Estimated by a model fitted to DFT

estimated r²SCAN+rVV10 run on ZrB₁₂(111) (Fm3̄m)/PrB₆(111) (Pm3̄m) interface finished: separation work = 3.05 J m-2
estimated r²SCAN+rVV10 run on YGe(010) (Cmcm)/BaZnOS(110) (Cmcm) interface (remark: this method failed a lab check: work of separation) finished: separation work = 2.03 J m-2
estimated r²SCAN+rVV10 run on PrOCl(001) (P4/nmm)/CsF(100) (Fm3̄m) interface finished: separation work = 0.32 J m-2
estimated r²SCAN+rVV10 run on Co(101̄0) (P6₃/mmc)/InP(110) (F4̄3m) interface (remark: this method failed a lab check: work of separation) finished: separation work = 2.1 J m-2